Surrogate-model predictions for materials that may not exist (not simulated directly):

Calculations on the (110) surface of Bi2CuInO6 (space group P2/m) (from the bulk band edges) with ML-r2SCAN+rVV10 yield an ionization potential of 5.59 eV.

With ML-r²SCAN, we obtain for a (01-15) slab of rhombohedral GaSc(BO3)2 (space group R-3) (from the bulk band edges) an ionization potential of 8.01 eV.

Calculations on a (230) slab of orthorhombic K3TaO4 (space group Pmn2_1) (from the bulk band edges) with ML-r²SCAN yield an ionization potential of 4.43 eV.

With ML-HSE, we obtain for a (001) slab of monoclinic Fr4K2Os3O12 (space group C2/m) (from the bulk band edges) an ionization potential of 4.08 eV.

Calculations on a (11-1) slab of monoclinic Sn3WO6 (space group C2/c) (from the bulk band edges) with ML-r2SCAN+rVV10 yield an ionization potential of 5.63 eV.

Calculations on a (10-14) slab of rhombohedral SrNb2O4 (space group R3) (from the bulk band edges) with ML-HSE yield an ionization potential of 3.33 eV.

With ML-r2SCAN+U, we obtain for the (11-20) surface of RbBeNbO4 (space group P31c) (from the bulk band edges) an ionization potential of 7.59 eV.

Calculations on a (10-14) slab of rhombohedral ZnNi(CO3)2 (space group R-3) (from the bulk band edges) with ML-r2SCAN+U yield an ionization potential of 7.36 eV.

With ML-HSE, we obtain for the (011) surface of Al5Ga9Co6O30 (space group P21/c) (from the bulk band edges) an ionization potential of 8.11 eV.

Calculations on the (001) surface of CsGaH2 (space group Pnma) (from the bulk band edges) with ML-r²SCAN yield an ionization potential of 3.05 eV.

With ML-HSE, we obtain for the (011) surface of NiWO4 (space group P2/c) (from the bulk band edges) an ionization potential of 7.18 eV.

Calculations on the (101) surface of Hf3TiO8 (space group I-42m) (from the bulk band edges) with ML-HSE yield an ionization potential of 7.36 eV.

With ML-r²SCAN, we obtain for a (110) slab of orthorhombic FrH2AsO4 (space group Fdd2) (from the bulk band edges) an ionization potential of 6.78 eV.

Calculations on a (10-3) slab of triclinic BaSrV2O6F2 (space group P-1) (from the bulk band edges) with ML-r²SCAN yield an ionization potential of 7.59 eV.

With ML-HSE, we obtain for a (103) slab of tetragonal CaMnSn (space group P4/nmm) (from the bulk band edges) an ionization potential of 3.78 eV.

Calculations on a (101) slab of tetragonal HgS2 (space group I4/mcm) (from the bulk band edges) with ML-HSE yield an ionization potential of 5.31 eV.